Compound & Space group & Case & Theory & Remark & Result \\
\hline
Ga7MnNb24 & P4/mmm & - & ML-r2SCAN meta-GGA & - & absolute value of the spin polarization at EF 1.7 % \\
Tb3CuSiSe7 & P63, hexagonal & terbium-site zirconium (Zr_Tb), in the growth that favours it most & ML-r2SCAN with HSE06 band edges & further charges may be stable & defect formation energy of the +1 charge state for EF at the valence band edge -0.25 eV \\
BaRhAgGe2 & I-4m2 & - & ML-r2SCAN meta-GGA & - & density of electronic states at εF 0.672 per eV per atom \\
ZrTa2C2 & R-3m, rhombohedral & - & ML-r2SCAN meta-GGA & - & formation energy with SOC -0.82 eV atom⁻¹ \\
LiSbH6 & R-3, rhombohedral & hydrogen-site oxygen (O_H), in the growth that favours it most & ML-r2SCAN with HSE06 band edges & further charges may be stable & defect formation energy of the 0 charge state for EF at the valence band edge 1.81 eV \\
Co4AuAl5 & P4/mmm, tetragonal & - & ML-r2SCAN meta-GGA & - & D(EF) 0.259 per eV per atom \\
HgZn2SeS2 & Cmc21, orthorhombic & - & ML-r2SCAN+rVV10 and r2SCAN & - & maximum energy harvesting figure of merit 1.15 GPa \\
Ta4VO12 & P1, triclinic & - & ML-HSE06 hybrid DFT & - & birefringence magnitude 0.114 \\
ScSiBi4 & C2/m, monoclinic & - & ML-r2SCAN+rVV10 & - & minimum Drude plasma frequency over polarization directions 3.21 eV \\
Sc6IrMn2 & Immm, orthorhombic & - & ML-r2SCAN meta-GGA & - & minimum Drude plasma frequency over polarization directions 1.29 eV \\
Sb2OSe2 & P-1, triclinic & - & ML-r2SCAN+rVV10 & - & minimum lattice thermal conductivity 0.413 W/(m·K) \\
Cu3Ag3Hg8F24 & Im-3, cubic & - & ML-r2SCAN meta-GGA & - & Im ε_inter at ħω = 0.5 eV 1.14 \\
C10H22MnCl4O16P4 & P-1 & - & ML-r2SCAN+U+rVV10 shifted to the HSE06 gap & - & V-number 52.3 \\
LuMg3Fe4Ni4B8 & Cm, monoclinic & - & ML-r2SCAN meta-GGA & - & −ε′/ε″ (633 nm) 0.03 \\
AuOs3P4 & Cmcm, orthorhombic & - & ML-r2SCAN meta-GGA & - & daylight transmission at 10 nm thickness 28.1 % \\
molybdenum(IV) selenide & R3m, rhombohedral & molybdenum-site vanadium, in the growth that favours it most & ML-r2SCAN+rVV10 with HSE06 band edges & further charges may be stable & defect formation energy of the 0 charge state for EF at the valence band edge 0.31 eV \\